Estimated by a model fitted to DFT

surrogate r²SCAN+rVV10 predicts that Au(001) on MoC(101̄1) (tungsten carbide structure) (remark: this method has passed no lab check, and failed one on pairs that react) has an ideal work of separation (W_sep) of 2.9 J/m2.
surrogate r²SCAN+rVV10 gives P4/mmm NbRu(101) on Pm-3m ZrRu(100) a separation work of 4.9 J/m2.
surrogate r²SCAN+rVV10 gives I4/mmm SnF4(001) on R-3m NaLuS2(10-14) a separation work of 0.7 J/m2.
surrogate r²SCAN+rVV10 gives hexagonal Zn(101̄0) with a tetragonal CuAu(101) overlayer a separation work of 2.1 J/m2.
surrogate r²SCAN+rVV10 predicts that cementite-type Cr₃C(010) with a δ-TaNi₃(100) overlayer has a separation work of 5.6 J/m2.
surrogate r²SCAN+rVV10 predicts that cubic SrF₂(111) with a hexagonal Tm(0001) overlayer (remark: this method failed a lab check: work of separation) has a separation work of 0.9 J/m2.
surrogate r²SCAN+rVV10 predicts that tetragonal CuAl₂(211) with a bcc Cs(100) overlayer has a separation work of 1 J/m2.
surrogate r²SCAN+rVV10 gives Ir(111) on La₂SiO₅(1̄01) (X1 oxyorthosilicate structure) (remark: this method failed a lab check: a work of adhesion's change between two substrates) an ideal work of separation (W_sep) of 1.3 J/m2.